compound	space group	system	functional	remark	result
K2SiBi2	C2/m	-	ML-r2SCAN+rVV10	-	predicted bandgap 0.03 eV
Sc3As5O12	I-43m	-	ML-r²SCAN	-	incompressibility 92 GPa
ML HfSe2 in contact with Y (10-10)	-	-	ML-r2SCAN+rVV10 with HSE06 band edges	this method failed a lab check	n-type barrier height 0.24 eV
cubic HoRh (110) on top of cubic SrTiO3 (100)	-	-	ML-r2SCAN+rVV10	this method failed a lab check	work of separation per unit area 2.30 J/m2
Ca2AgAl3(0001) surface	P63/mmc	-	ML-LDA	-	WF 2.83 eV
Sc2Ag3Si5	Cmc21	-	ML-r²SCAN	-	Drude plasma frequency 2.91 eV
CsZnAl2P3	Ama2	-	ML-r²SCAN	-	incompressibility 54 GPa
SrGa2Te2Se2	Cccm	-	ML-r2SCAN+rVV10	without LO-TO splitting	ω_max(Γ) 268 cm⁻¹
Li3Pd2Tl4	P-3m1	-	ML-r2SCAN, quasi-harmonic to first order	-	mean linear thermal expansion coefficient at 300 K from r2SCAN 31.5 ×10⁻⁶ K⁻¹
Li2MgSiTe4	Pc	-	ML-r²SCAN	without LO-TO splitting	ω_max(Γ) 382 cm⁻¹
ordered ZnSe0.75S0.25	P-43m	vacant Se site, in the growth that favours it most	ML-r2SCAN with HSE06 band edges	further charges may be stable	formation energy for EF in the middle of the band gap 2.01 eV
Y2HgAlBiO7	P21	-	ML-r²SCAN	-	ion-clamped dielectric constant (r²SCAN) 4.68